Surrogate-model predictions

Crystal  Method  Remark  Interfacial work of separation [J/m2]
GaAs(110) on NaMgF3(010)  surrogate r2SCAN+rVV10  -  0.32
Pt3Ge2(001) on HfS2(0001)  surrogate r2SCAN+rVV10  this method failed a lab check: work of separation  0.34
BiOCl(001) on La2Si2O7(011)  surrogate r2SCAN+rVV10  -  0.33
I4/mmm NbGa3(001) on I4/mmm Sr3Ti2O7(001)  surrogate r2SCAN+rVV10  this method failed a lab check: work of separation  1.72
Fm-3m InTe(111) on C2/c Pd5B2(201)  surrogate r2SCAN+rVV10  -  2.19
Mn2Au(001) on cubic LaAlO3(100)  surrogate r2SCAN+rVV10  this method failed a lab check: work of separation  1.83
rhombohedral Ga2O3(01-12) on AlPO4(10-10)  surrogate r2SCAN+rVV10  -  1.29
ScGe(010) on CaP(10-10)  surrogate r2SCAN+rVV10  this method failed a lab check: work of separation  1.34
MgCN2(11-20) on AgTcO4(101)  surrogate r2SCAN+rVV10  -  0.76
NbB2(0001) on AgGaSe2(101)  surrogate r2SCAN+rVV10  this method failed a lab check: work of separation  2.7
I4/mcm Fe2B(001) on Pcca BiGaO3(100)  surrogate r2SCAN+rVV10  this method failed a lab check: work of separation  2.15
Pd4S(100) on La2Sn2O7(100)  surrogate r2SCAN+rVV10  this method failed a lab check: work of separation  1.77
Na(110) in contact with lithium metasilicate-structured Li2SiO3(100)  surrogate r2SCAN+rVV10  this method failed a lab check: a work of adhesion's change between two substrates  0.35
Bi(0001) on ZrB12(111)  surrogate r2SCAN+rVV10  -  1.16
P-3m1 Ta2C(10-10) on P4/mbm RbAlF4(100)  surrogate r2SCAN+rVV10  this method failed a lab check: work of separation  1.14
YZn(111) on Zr3AlN(001)  surrogate r2SCAN+rVV10  -  2.64
LaCuO3(01-12) on YB2(11-20)  surrogate r2SCAN+rVV10  -  5.82
MgO2H2(0001) on MgB9N(0001)  surrogate r2SCAN+rVV10  -  0.6
V(110) on PbSb2O6(10-11)  surrogate r2SCAN+rVV10  this method failed a lab check: work of separation  4
hexagonal Co(0001) on GaSb(110)  surrogate r2SCAN+rVV10  this method failed a lab check: work of separation  2.07
I4/mcm Ta2B(211) on Pm-3m TiRe(100)  surrogate r2SCAN+rVV10  -  5.91
NiSb2(101) on HfB2(10-11)  surrogate r2SCAN+rVV10  -  2.15
InGaAs2(100) [zincblende (110)] on AlWO4(20-1)  surrogate r2SCAN+rVV10  -  0.47
Pd3Sn(111) on TeO3(0001)  surrogate r2SCAN+rVV10  this method failed a lab check: work of separation  2.48